amorphous Si69K21Al10 oxide by ML-r2SCAN with HSE06's shift (remark: a learned potential made the glass; this method failed a lab check) → estimated Tauc optical gap 6.57 eV
glassy GaSiSeS (atomic ratio Ga:Si:Se:S = 22:5:37:36) by ML-r2SCAN with HSE06's shift (remark: a learned potential made the glass; this method failed a lab check) → estimated Tauc optical gap 1.68 eV
glassy GeTeS (atomic ratio Ge:Te:S = 34:9:57) by ML-r2SCAN with HSE06's shift (remark: a learned potential made the glass; this method failed a lab check) → estimated Tauc optical gap 1.71 eV
glassy Zr–Ta–O (23.6 at.% Zr, 8.3 at.% Ta and 68.1 at.% O) by ML-r2SCAN with HSE06's shift (remark: a learned potential made the glass; this method failed a lab check) → estimated Tauc optical gap 4.87 eV
glassy Al–Sc–B–O (23.2 at.% Al, 11.2 at.% Sc, 5.6 at.% B and 60 at.% O) by ML-r2SCAN with HSE06's shift (remark: a learned potential made the glass; this method failed a lab check) → estimated Tauc optical gap 5.93 eV
amorphous Y48Hf36Si16 oxide by ML-r2SCAN with HSE06's shift (remark: a learned potential made the glass; this method failed a lab check) → estimated Tauc optical gap 5.68 eV
amorphous Ge31Sb37Te19Se13 by ML-r2SCAN with HSE06's shift (remark: a learned potential made the glass; this method failed a lab check) → estimated Tauc optical gap 0.31 eV
glassy Si–Ca–O–N (35.7 at.% Si, 4 at.% Ca, 30.2 at.% O and 30.2 at.% N) by ML-r2SCAN with HSE06's shift (remark: a learned potential made the glass; this method failed a lab check) → estimated Tauc optical gap 5.11 eV
glassy TaSe by ML-r2SCAN with HSE06's shift (remark: a learned potential made the glass; this method failed a lab check) → estimated Tauc optical gap 2.28 eV
glassy Ti–Zr–O (23.3 at.% Ti, 10 at.% Zr and 66.7 at.% O) by ML-r2SCAN with HSE06's shift (remark: a learned potential made the glass; this method failed a lab check) → estimated Tauc optical gap 4.11 eV
glassy Al–Si–Y–O (25.5 at.% Al, 9.5 at.% Si, 3 at.% Y and 61.9 at.% O) by ML-r2SCAN with HSE06's shift (remark: a learned potential made the glass; this method failed a lab check) → estimated Tauc optical gap 6.10 eV
glassy GeSiTe (atomic ratio Ge:Si:Te = 21:35:44) by ML-r2SCAN with HSE06's shift (remark: a learned potential made the glass; this method failed a lab check) → estimated Tauc optical gap 0.82 eV
glassy GeAsSbTe (atomic ratio Ge:As:Sb:Te = 53:6:20:21) by ML-r2SCAN with HSE06's shift (remark: a learned potential made the glass; this method failed a lab check) → estimated Tauc optical gap 0.27 eV
glassy B–Ba–O (34 at.% B, 7.5 at.% Ba and 58.5 at.% O) by ML-r2SCAN with HSE06's shift (remark: a learned potential made the glass; this method failed a lab check) → estimated Tauc optical gap 6.87 eV
glassy Ti–Te–Bi–Si–O (16.1 at.% Ti, 10.3 at.% Te, 5.8 at.% Bi, 2.1 at.% Si and 65.7 at.% O) by ML-r2SCAN with HSE06's shift (remark: a learned potential made the glass; this method failed a lab check) → estimated Tauc optical gap 3.72 eV
glassy Nb–Si–Hf–O (20.1 at.% Nb, 7.8 at.% Si, 2.1 at.% Hf and 70 at.% O) by ML-r2SCAN with HSE06's shift (remark: a learned potential made the glass; this method failed a lab check) → estimated Tauc optical gap 4.34 eV